Learned estimates of DFT results for known or invented materials

When CaZnFe in P-62m is calculated with ML-r2SCAN meta-GGA, the imaginary part of the interband dielectric function at 3 eV is 8.5. We ran ML-r2SCAN meta-GGA on Ag3ZnGaAl in P21/m and found that its imaginary part of the interband dielectric function at 3 eV is 9.3.